Learned estimates of DFT results for real and hypothetical materials

With ML-r²SCAN, we obtain for Fe4 Mn8 Sr1 (Cm, No. 8) a bulk modulus of 70 GPa.

Calculations on a Ge2 Ir1 La2 V1(001) slab (P4̄m2, No. 115) with ML-r²SCAN yield a work function of 2.12 eV.

Calculations on Ag8 B8 O31 Se1 Zn16 (Cm, No. 8) with ML-r2SCAN+U (remark: without LO-TO splitting) yield a top optical phonon of 1269 cm-1.

Calculations on amorphous SiO2/HfO2 with an oxide layer of 75% Tb and 25% Nd with ML-r²SCAN (remark: a learned potential made the glass; this method failed a lab check; the HfO2 is largely crystalline) yield a threshold shift of -0.461 V.

With ML-r²SCAN, we obtain for the TaPt₂–AlGaN₂(0001) interface an interface energy of 1.95 J/m².

With ML-HSE06 + spin-orbit coupling, we obtain for GaAs0.8125Sb0.1875/Al0.1875Ga0.8125P on GaP(001) (remark: this method failed a lab check) an electron barrier from the first layer into the second of 0.10 eV.

With ML-r²SCAN, we obtain for Co1 Ir1 Rb1 S3 (P2₁/m, No. 11) a shear modulus of 22.0 GPa.

With ML-r2SCAN+rVV10, we obtain for Cs3 F5 O7 Se3 Te1 (P1̄, No. 2) a hole mass of 13.4 m_e.